Machine-learning estimates (not first-principles results).

With ML-r2SCAN, we obtain for Mg4Rh5Zn (space group P4/mmm, #123) a resistivity × MFP, worst axis of 12.4 ×10⁻¹⁶ Ω m².
With ML-r2SCAN, we obtain for Zr2TaIr9 (space group P4/mmm, #123) a resistivity × MFP, worst axis of 11.3 ×10⁻¹⁶ Ω m².
Calculations on SrMgAu11 (space group C2/m) with ML-r2SCAN yield a resistivity × MFP, worst axis of 20.2 ×10⁻¹⁶ Ω m².
With ML-r2SCAN, we obtain for WPdAu (space group Imm2, #44) a resistivity × MFP, worst axis of 29.8 ×10⁻¹⁶ Ω m².